Estimates, from a fitted model

Columns: ML-estimated refractive index n; ML-estimated static dielectric constant; ML-estimated Debye θ [kelvins]
Al0.16Ga1.84S3, 2.34, 10, 314
K2Co2Se3O12, 1.68, 7.2, 313
Al2Fe3Ge3O12, 1.92, 12, 606
La3.9Y0.1Ti3O12 (space group R-3), 2.33, 50, 470
BaBr2(H2O)6, 1.58, 6.7, 261
CrSeBr, 3.02, 10, 213
SrFeAs2O7, 1.76, 9, 368
LiNiAsO4, 1.80, 8, 525